Estimated by a model fitted to DFT

Q: What does surrogate r2SCAN meta-GGA give for Ca-vacancy-assisted migration of Ca-site Si in fluorite-type CaF₂ (Fm3̄m, cubic) (neutral charge state)?
A: The migration barrier is 2.07 eV.

Task: estimate the ML-HSE06 hybrid DFT result for the H-Se pair (Hᵢ–Se_Si) in 4H-SiC.
Answer: Eb for (Se_Si–Hᵢ)⁺ formed from Se_Si²⁺ + Hᵢ⁻ (positive means attraction) 1.54 eV

Task: estimate the ML-predicted HSE06 hybrid DFT result for the vanadium interstitial next to the K interstitial in c-Si.
Answer: Eb for neutral defects (positive means attraction) 0.5 eV

Task: estimate the ML-predicted HSE06 hybrid DFT result for the Ti-Nb pair (TiHf–NbHf) in monoclinic HfO₂ (P2₁/c, monoclinic).
Answer: Eb for (Nb_Hf–Ti_Hf)²⁺ formed from Nb_Hf⁺ + Ti_Hf⁺ (positive means attraction) -0.1 eV

Q: What does surrogate HSE06 hybrid DFT give for the Cl-Be pair (Clᵢ–Beᵢ) in rutile TiO₂?
A: The Eb for neutral defects (positive means attraction) is 0.79 eV.

Task: estimate the ML-r2SCAN meta-GGA result for Ga-vacancy-assisted migration of Ga-site Ge in zinc-blende GaSb (F4̄3m, cubic) (1- charge state).
Answer: migration barrier 1.68 eV

Task: estimate the estimated HSE06 hybrid DFT result for the Be-B pair (BeIn–BIn) in bixbyite In₂O₃ (remark: shallow levels aren't counted).
Answer: charge-state transition level (+/0) referenced to the VBM 1.09 eV

Task: estimate the estimated HSE06 hybrid DFT result for the Sb-P pair (SbW–PSe) in 2H-WSe₂.
Answer: Eb for Fermi energy at the conduction band edge (positive means attraction) -0.51 eV

Q: What does ML-estimated HSE06 hybrid DFT give for La on Al's site next to W on Al's site in α-Al2O3 (R-3c)?
A: The Eb for (La_Al–W_Al)²⁻ formed from La_Al⁰ + W_Al²⁻ (positive means attraction) is 0.61 eV.

Q: What does estimated HSE06 hybrid DFT give for Cd interstitial migration in zinc-blende InP (F4̄3m, cubic) (2+ charge state)?
A: The migration barrier is 0.84 eV.

Q: What does ML-predicted HSE06 hybrid DFT give for Mo on Ga's site next to interstitial Co in beta-Ga2O3 (C2/m)?
A: The Eb for (Mo_Ga–Coᵢ)²⁺ formed from Mo_Ga⁺ + Coᵢ⁺ (positive means attraction) is -0.34 eV.

Q: What does ML-predicted HSE06 hybrid DFT give for the K-F pair (Kᵢ–F_N) in wurtzite GaN?
A: The Eb for (F_N–Kᵢ)⁺ formed from F_N⁰ + Kᵢ⁺ (positive means attraction) is 0.47 eV.

Task: estimate the ML-HSE06 hybrid DFT result for the Cd-As pair (CdGe–AsSi) in zinc-blende Si₀.₅Ge₀.₅ (ordered alloy).
Answer: Eb for (As_Si–Cd_Ge)⁰ formed from As_Si⁺ + Cd_Ge⁻ (positive means attraction) 0.83 eV

Task: estimate the ML-predicted HSE06 hybrid DFT result for the Cu-O pair (Cuᵢ–O_P) in zinc-blende GaP (F4̄3m, cubic).
Answer: Eb for (O_P–Cuᵢ)⁰ formed from O_P⁻ + Cuᵢ⁺ (positive means attraction) 1.26 eV

Task: estimate the ML-predicted HSE06 hybrid DFT result for As on Si's site next to interstitial Cu in α-quartz SiO2 (P3221).
Answer: Eb for (As_Si–Cuᵢ)⁰ formed from As_Si⁻ + Cuᵢ⁺ (positive means attraction) 2.2 eV

Task: estimate the ML-estimated HSE06 hybrid DFT result for Ga interstitial migration in rutile SnO₂ (P4₂/mnm, tetragonal) (1+ charge state).
Answer: migration barrier 0.51 eV